Values estimated by a neural network for possibly hypothetical materials (not first-principles results):

Within ML-DFT (r2SCAN), GdScCu4O8 [Cmcm] is found to have an electronic permittivity of 10.
SiSnTe(0001) [R-3m] was studied in an ML model of the study of adsorption in HSE06+D4 (starting from r2SCAN+rVV10's structures), where its adsorption energy of O by HSE06+D4 equals 1.9 eV.
Within ML-r2SCAN+rVV10, a (0 1 1) slab of yttrium zirconate (Y2Zr2O7) [Pm] is found to have an ionization energy of 6.3 eV.
Within ML-hybrid DFT (HSE06), a Sb-on-Ca antisite defect (Sb_Ca) in Ca3Y2Sb4 [R3] (remark: further charges may be stable) is found to have a transition level above valence band (+1/0) of 0.3 eV.
The (010) surface of HgBeSe2 [Pna21] was studied in ML-r2SCAN+rVV10, where its surface energy equals 0.4 J/m2.
Within ML-DFT (r2SCAN), Y3Ga5TiO14 [P321] is found to have an electronic permittivity by r2SCAN of 4.0.
Within ML-DFT (r2SCAN), Pd6PtZn [P4/mmm] is found to have an energy of formation of -0.2 eV/atom.
Zr5Te4/cadmium sulfide (0001) was studied in ML-r2SCAN with HSE06 band edges (remark: this method failed a lab check), where its electron barrier equals -0.2 eV.
magnesium aluminate (111) covered by titanium nitride (100) was studied in ML-r2SCAN+rVV10 with HSE06 band edges (remark: this method failed a lab check), where its electron barrier equals 2.6 eV.
AlInAs2(001) [zincblende (100)] covered by NbGa3(101) was studied in ML-r2SCAN+rVV10 with HSE06 band edges (remark: this method failed a lab check), where its electron barrier equals 0.6 eV.
Bi4Te3(01-15) covered by titanium hydride (112) was studied in ML-r2SCAN+rVV10 with HSE06 band edges (remark: this method failed a lab check), where its electron barrier equals -0.1 eV.
a trivanadium silicide (100)/titanium disilicide (010) (Fddd) junction, coincidence cell 2 was studied in ML-r2SCAN+rVV10 (remark: this method failed a lab check), where its work of separation equals 4.1 J/m².
Zr2Rh/gallium phosphide (001) was studied in ML-DFT (r2SCAN), where its interface energy equals -0.6 J/m².
Cs2CdBr4 [Cm] was studied in ML-r2SCAN+rVV10, where its hole mass equals 2.4 m_e.
Within ML-DFT (r2SCAN), TlNdP2S7(1 0 -1) [P2_1/c] (remark: 4f levels left out) is found to have an ionization energy of 6.1 eV.
Within ML-DFT (r2SCAN), silver containing dissolved zinc at 450 kelvin is found to have a free energy of segregation to grain boundaries of -0.1 eV.
an yttrium orthoaluminate (100)/lanthanum copper oxyselenide (102) junction was studied in ML-r2SCAN+rVV10 (remark: this method failed a lab check), where its work of separation equals 1.2 J/m².
A neutral N vacancy defect (v_N) in C6H6N4 [P2_1/c] (N-rich conditions) was studied in ML-DFT (r2SCAN), where its defect formation energy equals 1.5 eV.
ScRuPdAl [F-43m] was studied in ML-DFT (r2SCAN), where its shear modulus equals 83 GPa.
Pu7Fe14SbI44Cl [P-1] was studied in ML-r2SCAN+rVV10, where its hole mass equals 14 m_e.
an amorphous GaYO3/gallium nitride gate stack was studied in ML-r2SCAN with hybrid band edges (remark: a learned potential made the glass; this method failed a lab check), where its electron barrier equals 1.0 eV.
Within ML-DFT (r2SCAN), Ba2Pd6SnP [R-3m] is found to have a bulk modulus of 89 GPa.
Pd2In2B [P4/mbm] was studied in ML-DFT (r2SCAN), where its energy of formation equals -0.2 eV/atom.
Within ML-r2SCAN+rVV10, Cs3CaNp3S8 [Pm] is found to have an energy of formation of -1.9 eV/atom.
Within ML-r2SCAN+rVV10, K5Sb65Se30 glass (remark: a learned potential made the glass) is found to have a density of 5.7 g/cm³.
a crystalline Hf3WC4/amorphous hafnium oxide gate stack, with 7 O/nm² at the interface was studied in ML-DFT (r2SCAN) (remark: a learned potential made the glass; this method failed a lab check), where its effective work function equals 3.8 eV.
Within ML-r2SCAN+rVV10 with HSE06 band edges, zinc telluride (100) covered by V3Sb(110) (remark: this method failed a lab check) is found to have an electron barrier of 1.2 eV.
Within ML-r2SCAN and r2SCAN+rVV10, PbMg7Zn16S24 [Pm] is found to have an electronic permittivity of 5.0.
SrB12H12 [C2/c] was studied in ML-DFT (r2SCAN) (remark: without LO-TO splitting), where its top optical phonon equals 2683 cm-1.
amorphous Mg63Se22Hf15 oxide was studied in ML-r2SCAN+rVV10 (remark: a learned potential made the glass), where its Young's modulus equals 110 GPa.
Within ML-r2SCAN with HSE06 band edges, O vacancy in GdMo2SbO9 [C2/c] (remark: further charges may be stable) is found to have a transition level above valence band (0/-1) of 3.8 eV.
Within ML-DFT (r2SCAN), Pt2NiSn [I4/mmm] is found to have an estimated band gap of 0.0 eV.